Estimated by a model fitted to DFT

According to ML-predicted r²SCAN+rVV10, the ZrMo2(111)/BaCO3(100) interface (remark: this method failed a lab check: work of separation) has an interfacial work of separation of 1.3 J m-2.
At the ML-predicted r²SCAN+rVV10 level, Ba(110) on N-ended Ta2N(11−21) (ε-Fe2N structure) (remark: this method has passed no lab check, and failed one on pairs that react) shows an interfacial work of separation of 1.65 J m-2.
According to ML-predicted r²SCAN+rVV10, the ScNi2(100)/Fe3Al(111) interface has an interfacial work of separation of 4.16 J m-2.
At the ML-predicted r²SCAN+rVV10 level, Fm-3m Ag(110) on P-4m2 AlInAs2(100) [zincblende (110)] (remark: this method failed a lab check: work of separation) shows an interfacial work of separation of 1.22 J m-2.
At the ML-predicted r²SCAN+rVV10 level, the TmIn3(110)/IrO2(110) interface shows an interfacial work of separation of 3.62 J m-2.
At the ML-predicted r²SCAN+rVV10 level, the Ti(10-10)/Hf3Si2(111) interface shows an interfacial work of separation of 4.19 J m-2.
According to ML-predicted r²SCAN+rVV10, the Hf(10-10)/hexagonal GaN(10-10) interface (remark: this method failed a lab check: work of separation) has an interfacial work of separation of 4.24 J m-2.
According to ML-predicted r²SCAN+rVV10, the LaSe(100)/WB(112) interface has an interfacial work of separation of 2.17 J m-2.